Output of a DFT surrogate for known or invented materials

- HfTiV$_{2}$ intermetallic in Fm$\bar{3}$m: ML-r²SCAN imaginary part of the interband dielectric function at 1 eV 22.3
- RhAu2Sc8 in C2/m: ML-r²SCAN imaginary part of the interband dielectric function at 1 eV 34.5
- YScTi$_{2}$Fe$_{6}$Al$_{2}$ in Pm: ML-r²SCAN imaginary part of the interband dielectric function at 1 eV 38.8
- Ba$_{2}$Mg$_{12}$Pt$_{7}$ intermetallic in P$\bar{6}$: ML-r²SCAN imaginary part of the interband dielectric function at 1 eV 42.5
- La2RuPt3P4 in P-4m2: ML-r²SCAN imaginary part of the interband dielectric function at 1 eV 25.3
- LaNi$_{4}$Si$_{12}$ (lanthanum nickel silicide) in Im$\bar{3}$: ML-r²SCAN imaginary part of the interband dielectric function at 1 eV 44.7
- Nb$_{3}$Ru intermetallic in P4/mmm: ML-r²SCAN imaginary part of the interband dielectric function at 1 eV 55.5
- Y2ScPtPd2Al3 in Amm2: ML-r²SCAN imaginary part of the interband dielectric function at 1 eV 25.0
- MnNb2Te6 in C2/m: ML-r2SCAN+rVV10 imaginary part of the interband dielectric function at 1 eV 15.5
- Mn$_{5}$Mg intermetallic in P4/mmm: ML-r²SCAN imaginary part of the interband dielectric function at 1 eV 25.6
- YAu4ZnAl2 in R-3m: ML-r²SCAN imaginary part of the interband dielectric function at 1 eV 42.7
- Mn4Ga11 in P-1: ML-r²SCAN imaginary part of the interband dielectric function at 1 eV 39.1
- Lu$_{3}$Sc$_{2}$Se$_{7}$ (lutetium scandium selenide) in C2/m: ML-r2SCAN+rVV10 imaginary part of the interband dielectric function at 1 eV 3.19
- NdRhAs$_{2}$ (neodymium rhodium arsenide) in P4/nmm: ML-r²SCAN imaginary part of the interband dielectric function at 1 eV 38.6
- Sc$_{3}$Pd$_{4}$Bi$_{2}$Sb$_{2}$ (scandium palladium bismuth antimonide) in P$\bar{3}$m1: ML-r²SCAN imaginary part of the interband dielectric function at 1 eV 20.2
- ZnIn6Ir8 in R-3: ML-r²SCAN imaginary part of the interband dielectric function at 1 eV 39.1
- Ag2Ir3CuLa4 in P-4m2: ML-r²SCAN imaginary part of the interband dielectric function at 1 eV 29.2
- Li$_{9}$Hg$_{5}$Bi$_{6}$ intermetallic in I4$_{1}$/amd: ML-r²SCAN imaginary part of the interband dielectric function at 1 eV 26.0
- SrLa$_{2}$V$_{2}$FeCo$_{3}$Bi in P4/mmm: ML-r²SCAN imaginary part of the interband dielectric function at 1 eV 27.8
- CaY2Ag2Al7 in R-3m: ML-r²SCAN imaginary part of the interband dielectric function at 1 eV 26.5
- Pd$_{4}$Mn$_{3}$Pt intermetallic in P4/mmm: ML-r²SCAN imaginary part of the interband dielectric function at 1 eV 31.4
- Tm$_{4}$RuCd$_{3}$ intermetallic in P4/mmm: ML-r²SCAN imaginary part of the interband dielectric function at 1 eV 19.1
- LaY4Al2 in R-3m: ML-r²SCAN imaginary part of the interband dielectric function at 1 eV 32.1
- SrCaRuO$_{4}$ (strontium calcium ruthenium oxide) in I4mm: ML-r²SCAN imaginary part of the interband dielectric function at 1 eV 0.119
- Ca2Al3FeNi6 in P-3m1: ML-r²SCAN imaginary part of the interband dielectric function at 1 eV 29.0
- Ca$_{3}$Zn$_{2}$Ga$_{4}$ intermetallic in C2/m: ML-r²SCAN imaginary part of the interband dielectric function at 1 eV 23.3
- SrZn$_{3}$AgPt intermetallic in P2$_{1}$/m: ML-r²SCAN imaginary part of the interband dielectric function at 1 eV 41.0
- In$_{4}$HgAs$_{3}$ (indium mercury arsenide) in I4/mcm: ML-r2SCAN+rVV10 imaginary part of the interband dielectric function at 1 eV 27.2
- CrAu4Al in Cmmm: ML-r²SCAN imaginary part of the interband dielectric function at 1 eV 37.6
- Rh$_{3}$Au$_{5}$ intermetallic in P4/mmm: ML-r²SCAN imaginary part of the interband dielectric function at 1 eV 56
- ZrMnGa$_{3}$ intermetallic in Cmmm: ML-r²SCAN imaginary part of the interband dielectric function at 1 eV 33.6
- Fe$_{5}$Ni$_{6}$Ge (iron nickel germanide) in P4/mmm: ML-r²SCAN imaginary part of the interband dielectric function at 1 eV 30.9